Surrogate-model predictions

Formula & Functional & Remark & Work of separation [J/m²] \\
\hline
SrCN$_{2}$(01$\bar{1}$2) (R$\bar{3}$m) deposited on MgGeP$_{2}$(001) (I$\bar{4}$2d) & estimated r2SCAN+rVV10 & - & 0.73 \\
Ti(0001) on Ti-ended Ti5Si3(0001) (Mn5Si3 structure) & estimated r2SCAN+rVV10 & this method has passed no lab check, and failed one on pairs that react & 3.98 \\
VRh$_{3}$(110) (Pm$\bar{3}$m) deposited on Cu$_{2}$ZnSnS$_{4}$(100) (I$\bar{4}$) & estimated r2SCAN+rVV10 & this method failed a lab check: work of separation & 2.67 \\
I41/amd HfSiO4(100) on R-3m CuRhO2(10-14) & estimated r2SCAN+rVV10 & - & 1.04 \\
Fm-3m RbF(100) on P4/nmm LaCuOSe(101) & estimated r2SCAN+rVV10 & - & 0.66 \\
I4/mcm TiSb2(110) on P-4m2 InGaP2(100) [zincblende (110)] & estimated r2SCAN+rVV10 & this method failed a lab check: work of separation & 1.24 \\
Pnma YCrO3(110) on Fm-3m K2S(111) & estimated r2SCAN+rVV10 & - & 1.13 \\
Sr(111)/TaC(110) interface & estimated r2SCAN+rVV10 & this method has passed no lab check, and failed one on pairs that react & 2.77 \\
Ta$_{5}$Si$_{3}$(110) (I4/mcm) deposited on SrBi$_{2}$O$_{4}$(100) (C2/m) & estimated r2SCAN+rVV10 & this method failed a lab check: work of separation & 1.55 \\
Fd-3m TiW(100) [bcc (100)] on Pm-3m YAg(111) & estimated r2SCAN+rVV10 & - & 2.65 \\
Ta$_{2}$Se$_{3}$(10$\bar{1}$) (P2$_{1}$/m) deposited on TbZn(110) (Pm$\bar{3}$m) & estimated r2SCAN+rVV10 & - & 1.77 \\
TaN(100) (Fm$\bar{3}$m) deposited on Bi$_{2}$Te$_{2}$Se(0001) (R$\bar{3}$m) & estimated r2SCAN+rVV10 & this method failed a lab check: work of separation & 0.83 \\